ML-r²SCAN+rVV10 predicts that CuAl (001) with a FeAl3Si2 (100) overlayer has a contact potential difference Φ(FeAl3Si2) − Φ(CuAl) of 0.25 eV.
ML-r²SCAN+rVV10 gives Pm-3m SrMg(110) on P63/mmc Co(0001) a contact potential difference Φ(SrMg) − Φ(Co) of -2.09 eV.
ML-r²SCAN+rVV10 gives SrSn (001) with a NbC (100) overlayer, fit 3 a contact potential difference Φ(NbC) − Φ(SrSn) of 0.26 eV.
ML-r²SCAN+rVV10 predicts that Fe (111) [Fm-3m] with a TiSb2 (112) overlayer has a contact potential difference Φ(TiSb2) − Φ(Fe) of 0.38 eV.
ML-r²SCAN+rVV10 predicts that Pd20Te7 (11-20) with an YSi (010) overlayer has a contact potential difference Φ(YSi) − Φ(Pd20Te7) of -2.34 eV.
ML-r²SCAN+rVV10 gives VIr3 (110) with a BaNb4O6 (001) overlayer a contact potential difference Φ(BaNb4O6) − Φ(VIr3) of -1.52 eV.
ML-r²SCAN+rVV10 predicts that Fm-3m Ca(110) on P-421c Pd4S(001) has a contact potential difference Φ(Ca) − Φ(Pd4S) of -1.75 eV.
ML-r²SCAN+rVV10 predicts that NiCuO2 (01-12) [R-3m] with an Ag (111) overlayer, fit 2 has a contact potential difference Φ(Ag) − Φ(NiCuO2) of -0.36 eV.